# Output of a DFT surrogate

crystal; symmetry; case; theory; median phonon lifetime (heat-carrying modes) [ps]
tetraindium triselenide; Pnnm; for T = 300 K; ML-r²SCAN+rVV10; 14.2
Sr2CuF6; P4_2/mnm; for T = 300 K; ML-r²SCAN+U; 3.27
CdMn3Cl8; R-3m; at 300 K; ML-r²SCAN+U+rVV10; 8.9
Al2CaSr2P4; C2/m; for T = 300 K; ML-r²SCAN+rVV10; 8.5
Mn5Ge3O12; I41/a; at 300 K; ML-DFT-r2SCAN; 6.0
Bi3HgZn2CaCs2; C2; for T = 300 K; ML-DFT-r2SCAN; 10.1
Ti4InSe8; R-3m; for T = 300 K; ML-DFT-r2SCAN; 6.1
Ba4GeTi2O10; Cmce; at 300 K; ML-DFT-r2SCAN; 5.9
Mo2SnO8; P-1; for T = 300 K; ML-r²SCAN+U+rVV10; 12.2
Mg14ZnSrO16; Pmmm; at 300 K; ML-r²SCAN+U; 8.5
Ag2B24C; P-4n2; for T = 300 K; ML-DFT-r2SCAN; 5.7
K2Zr(IO3)6; P-3c1; at 300 K; ML-DFT-r2SCAN; 5.0
NbGa2AsO8; I-4; for T = 300 K; ML-DFT-r2SCAN; 6.7
MoCa3O6; P2_1/c; for T = 300 K; ML-DFT-r2SCAN; 3.11
Hf2N2Se; P-1; for T = 300 K; ML-DFT-r2SCAN; 18.4
KAuBr4O12; C2; for T = 300 K; ML-DFT-r2SCAN; 5.7